interface of Al0.1875Ga0.8125Sb with In0.9375Ga0.0625P, coherently strained to (001)-oriented GaSb; ML-HSE06 with spin–orbit coupling (remark: this method failed a lab check); band offset VBM(Al0.1875Ga0.8125Sb) − VBM(In0.9375Ga0.0625P): 0.70 eV
Cr2OSe2S (P3m1); ML-r2SCAN+rVV10; Drude plasma frequency: 1.63 eV
pyrochlore Y2Mn2O7; ML-r2SCAN+U and HSE06; electronic part of the relative permittivity (εel): 6.02
Y3Lu6BiTe15 (C2/c); ML-r2SCAN+rVV10; effective mass (holes): 0.58 m0
melt-quenched amorphous 85.4SiO2–8.1La2O3–6.5TiO2 (mol%); ML-r2SCAN meta-GGA (remark: a learned potential made the glass); estimated gap with tail states: 3.76 eV
melt-quenched amorphous As35Si13Ga29Se23; ML-r2SCAN+D3 (remark: a learned potential made the glass); estimated band gap excluding tail states: 1.71 eV
RbDyO2(10-14) [R-3m] deposited on magnesium hydride (110) [P4_2/mnm]; ML-r2SCAN+rVV10 with HSE06 band edges (remark: 4f levels left out); band offset VBM(RbDyO2) − VBM(MgH2): 0.47 eV
Ni3MoN4 (Pmn2_1), Pm incorporated on the Mo sublattice (PmMo); ML-HSE06 hybrid DFT (remark: further charges may be stable; 4f levels left out); E(0/-) - E_VBM: 0.61 eV
Ti2RuGe2(111) slab (Fmmm); ML-RPBE; ΔE_CO* (RPBE): -1.78 eV
LaPdAl5 (P4/mmm), vacancy-mediated La self-diffusion, path: the easiest; ML-r2SCAN on a learned potential's paths; E_mig: 2.37 eV
RbTcO4 (Pnma); ML-HSE06 hybrid DFT; estimated band gap Eg: 5.05 eV
Nd3S4 (C2/m), neutral missing S atom (VS), S-rich growth conditions; ML-r2SCAN meta-GGA; defect formation enthalpy ΔHf: 4.69 eV